Machine-learning estimates:

When CaYNi₂ (space group Amm2) is calculated with ML-DFT (r2SCAN), the reflectivity at the dip wavelength is 51.0 %.